Estimates for ideal, clean interfaces

Pm-3m YbHg(111) on P-31m CaSb2O6(11-20) was studied in estimated r2SCAN+rVV10 (remark: this method failed a lab check: work of separation), where its interface separation energy equals 2.8 J m⁻². Within estimated r2SCAN+rVV10, P63/mmc Ta2AlC(0001)/Pna21 MgGeN2(010) (remark: this method failed a lab check: work of separation) is found to have an interface separation energy of 3.4 J m⁻². P63/mmc NbSe2(0001)/I41/amd LuVO4(100) was studied in estimated r2SCAN+rVV10 (remark: this method failed a lab check: work of separation), where its interface separation energy equals 0.4 J m⁻². Fm-3m CoSi2(111)/Cmcm FeAl6(111) was studied in estimated r2SCAN+rVV10, where its interface separation energy equals 2.5 J m⁻². Within estimated r2SCAN+rVV10, Ce(001) in contact with rutile-structured MgF2(110) (remark: this method failed a lab check: a work of adhesion's change between two substrates) is found to have a work of interfacial separation per unit area of 0.8 J m⁻². Cmcm ScSi(010)/Cmcm FeAl6(001) was studied in estimated r2SCAN+rVV10, where its interface separation energy equals 2.1 J m⁻². Fd-3m ZrW2(110) on Pm-3m ZrIr3(100) was studied in estimated r2SCAN+rVV10, where its interface separation energy equals 6.2 J m⁻². Cmmm Ta5B6(010)/Pm-3m YB6(110) was studied in estimated r2SCAN+rVV10, where its interface separation energy equals 3.8 J m⁻². Within estimated r2SCAN+rVV10, F-43m NiMnSb(111) on Pnma Cs2S(101) (remark: this method failed a lab check: work of separation) is found to have an interface separation energy of 0.7 J m⁻². Within estimated r2SCAN+rVV10, Cmcm VB(001)/Fm-3m SrF2(110) (remark: this method failed a lab check: work of separation) is found to have an interface separation energy of 1 J m⁻². P42/mmc PtS(101)/I-42m Cu2WS4(001) was studied in estimated r2SCAN+rVV10, where its interface separation energy equals 0.2 J m⁻². Within estimated r2SCAN+rVV10, I41/amd YSi2(103)/Ccce AuSn4(001) is found to have an interface separation energy of 1.1 J m⁻².